Estimated by a model fitted to DFT

## orthorhombic Ni$_{2}$Si (100) on cubic Mo (100)
surrogate r2SCAN+rVV10 results
ideal work of separation: 5.1 J m⁻²